According to ML-r²SCAN, Hf2TiCoNi6Pt [R32] has a Debye temp. of 362 K.